Surrogate-model predictions

| crystal | symmetry | case | theory | result |
|---|---|---|---|---|
| indium gallium zinc oxide InGaZnO4 | P2/m | Zr-on-Ga substitution neighboring an In monovacancy, long-range-ordered alloy | ML-HSE06 hybrid DFT | binding energy (positive if they attract) (Zr_Ga(+1) + v_In(0) → Zr_Ga–v_In(+1)) 0.21 eV |
| zincblende GaAs | - | Cl-on-As substitution neighboring a Zn-on-Ga substitution | ML-estimated HSE06 hybrid DFT | binding energy (positive if they attract) (between neutral defects) 1.73 eV |
| zincblende Si0.5Ge0.5 | F-43m | Nb-on-Si substitution neighboring Fe at an interstitial site, long-range-ordered alloy | surrogate HSE06 hybrid DFT | binding energy (positive if they attract) (Nb_Si(0) + Fe_i(0) → Nb_Si–Fe_i(0)) 0.44 eV |
| cuprite (Cu2O) | - | Cl at an interstitial site neighboring vanadium at an interstitial site | ML-estimated HSE06 hybrid DFT | binding energy (positive if they attract) (Cl_i(0) + vanadium_i(+2) → Cl_i–vanadium_i(+2)) 0.73 eV |
| zincblende InP | - | Si-on-In substitution neighboring a Zr-on-In substitution | ML-HSE06 hybrid DFT | binding energy (positive if they attract) (Si_In(+1) + Zr_In(+1) → Si_In–Zr_In(+2)) -0.28 eV |
| ordered Hf0.5Zr0.5O2 | Pc | Al-on-Zr substitution neighboring a Hf self-interstitial, long-range-ordered alloy | estimated HSE06 hybrid DFT | binding energy (positive if they attract) (Fermi level at the host's own trapped hole's level) 1.1 eV |
| zincite (ZnO) | - | As-on-Zn substitution neighboring a Ge-on-Zn substitution | surrogate HSE06 hybrid DFT | binding energy (positive if they attract) (As_Zn(+1) + Ge_Zn(0) → As_Zn–Ge_Zn(+1)) 0.27 eV |
| beta-Si3N4 | P63/m | Hf on Si's site next to interstitial K | ML-HSE06 hybrid DFT | binding energy (positive if they attract) (Hf_Si(0) + K_i(-1) → Hf_Si–K_i(-1)) 1.7 eV |
| zincblende AlAs | - | Ga-on-As substitution neighboring vanadium at an interstitial site | ML-HSE06 hybrid DFT | binding energy (positive if they attract) (Fermi level at the valence band's top) 0.48 eV |
| diamond cubic Si | - | Cu at an interstitial site neighboring F at an interstitial site | surrogate HSE06 hybrid DFT | binding energy (positive if they attract) (Cu_i(+1) + F_i(-1) → Cu_i–F_i(0)) 0.86 eV |
| anatase (TiO2) | - | Ni-on-Ti substitution neighboring a Sb-on-Ti substitution | estimated HSE06 hybrid DFT | binding energy (positive if they attract) (Ni_Ti(0) + Sb_Ti(+1) → Ni_Ti–Sb_Ti(+1)) 0.11 eV |
| 4H-SiC | P63mc | B on C's site next to Pt on Si's site | ML-HSE06 hybrid DFT | binding energy (positive if they attract) (Fermi level at mid-gap) 0.71 eV |
| zincblende ZnS | F-43m | C-on-Zn substitution neighboring a Ca-on-Zn substitution | surrogate HSE06 hybrid DFT | binding energy (positive if they attract) (C_Zn(0) + Ca_Zn(0) → C_Zn–Ca_Zn(0)) 0.55 eV |
| tetragonal GeO2 | - | H at an interstitial site neighboring vanadium at an interstitial site | ML-HSE06 hybrid DFT | binding energy (positive if they attract) (Fermi level at the valence band's top) -0.77 eV |
| zincblende BAs | - | Ni-on-B substitution neighboring a Ti-on-B substitution | ML-HSE06 hybrid DFT | binding energy (positive if they attract) (Ni_B(0) + Ti_B(+1) → Ni_B–Ti_B(+1)) 0.13 eV |
| zinc-blende ZnSe | F-43m | Fe on Zn's site next to interstitial Cu | surrogate HSE06 hybrid DFT | binding energy (positive if they attract) (Fermi level at mid-gap) 0.26 eV |